Calculated results with some random noise added

Crystal  Space group  Case  Functional  Result
monoclinic HfO2  -  Si-on-Hf substitution with Si on the Hf sublattice as its nearest neighbour  approximate HSE06  binding energy of the +1 complex 1.38 eV
4H-SiC  P63mc  nearest-neighbor pair of O in place of one C atom and an O atom occupying a C site  approximate HSE06  E(0/-1) − E_VBM 2.97 eV